# Machine-learning estimates (not calculations)

## BaNd2O4 (Cmcm)
ML-PBE0, of the electrons alone, at long wavelengths results
refractive index anisotropy (Δn): 0.06

## Y2Hf2O5Se2 (I4/mmm)
ML-r2SCAN results
refractive index anisotropy (Δn): 0.05

## trigonal YScSi2B2O10 (P-31m, trigonal)
ML-HSE06 results
refractive index anisotropy (Δn): 0.03

## trigonal AgLiCrO4 (P31c, trigonal)
ML-r2SCAN results
refractive index anisotropy (Δn): 0.04

## monoclinic Li4LaCu3P2S10 (P2_1, monoclinic)
ML-HSE06 results
refractive index anisotropy (Δn): 0.07

## orthorhombic Cs2LiAlP2 (Cmce, orthorhombic)
ML-HSE06 results
refractive index anisotropy (Δn): 0.23

## CaAl2O4 (Fd-3m)
ML-HSE06 results
refractive index anisotropy (Δn): 0.00

## rhombohedral RbZn2(BSe3)F2 (R32, rhombohedral)
ML-HSE06 results
refractive index anisotropy (Δn): 0.29

## Cd5OS4 (I4)
ML-r2SCAN and r2SCAN+rVV10 results
refractive index anisotropy (Δn): 0.03

## C30H36B2O4 (P-1)
ML-HSE06, of the electrons alone, at long wavelengths results
refractive index anisotropy (Δn): 0.31

## monoclinic CaCr2Cu2Ni3O12 (P2_1/c, monoclinic)
ML-r2SCAN+U and HSE06 results
refractive index anisotropy (Δn): 0.10

## RbBiO2 (Fd-3m)
ML-HSE06 results
refractive index anisotropy (Δn): 0.01

## trigonal ZnNiTiO4 (P-3, trigonal)
ML-r2SCAN+U and HSE06 results
refractive index anisotropy (Δn): 0.10

## orthorhombic Sr4Cu2Tl2O9 (Fmmm, orthorhombic)
ML-HSE06 results
refractive index anisotropy (Δn): 0.17

## tetragonal Cd2SnGeN4 (I-4, tetragonal)
ML-r2SCAN results
refractive index anisotropy (Δn): 0.03

## trigonal BaCdGaF7 (P-3, trigonal)
ML-HSE06 results
refractive index anisotropy (Δn): 0.01